Estimated by a model fitted to DFT

ML-predicted r2SCAN+rVV10 predicts that cubic HfN(100) on a rhombohedral BiI3(0001) substrate (remark: this method failed a lab check: work of separation) has a work of separation of 0.9 J/m². ML-predicted r2SCAN+rVV10 predicts that orthorhombic SnS(100) on a trigonal CaMg2N2(0001) substrate has a work of separation of 0.55 J/m². ML-predicted r2SCAN+rVV10 predicts that fcc Pd(111) on an orthorhombic Mo2C(111) substrate has a work of separation of 4.25 J/m². ML-predicted r2SCAN+rVV10 predicts that cubic KBr(100) on a monoclinic Sc2Si2O7(010) substrate has a work of separation of 0.7 J/m². ML-predicted r2SCAN+rVV10 gives TaB(101) with an Al3Sc(111) overlayer (remark: this method has passed no lab check, and failed one on pairs that react) a work of separation of 3.4 J/m². ML-predicted r2SCAN+rVV10 gives tetragonal Zr2Ni(211) on a cubic Li2Te(110) substrate (remark: this method failed a lab check: work of separation) a work of separation of 1.21 J/m². ML-predicted r2SCAN+rVV10 gives Fm-3m Pd(110) on Immm LiC(011) (remark: this method failed a lab check: work of separation) a work of separation of 2.01 J/m². ML-predicted r2SCAN+rVV10 predicts that tetragonal Co2B(211) on a fcc Pt(110) substrate has a work of separation of 4.43 J/m².